These calculated values have been blurred a little, so none is exact

4H-silicon carbide, nearest-neighbor Al_Si–F_i pair / approximate hybrid DFT (HSE06) / (2-/0) defect level above the top of the valence band: 1.44 eV
baddeleyite-type hafnia, nearest-neighbor C_O–Y_Hf pair / approximate hybrid DFT (HSE06) / E_b for C_O (q = +1) + Y_Hf (q = -1) -> (C_O-Y_Hf) (q = 0) (energy released on pairing): 0.22 eV